Estimated by a model fitted to DFT

With ML-r2SCAN, we obtain for Pd_int carrying total charge +1 in α-Al2O3 an energy barrier for diffusion (excluding formation) of 1.91 eV.
With surrogate r2SCAN, we obtain for interstitial Co diffusion in SiC (space group P63mc) (4H, charge 0) a long-range migration barrier of 1.57 eV.
With ML-estimated r2SCAN, we obtain for Pd interstitial [+1] in CaF2 (fluorite-type) a migration energy of 1.66 eV.
With surrogate r2SCAN, we obtain for migration of interstitial Pd in Cu2O (space group Pn-3m) (cuprite, charge +1) an activation energy for migration of 0.56 eV.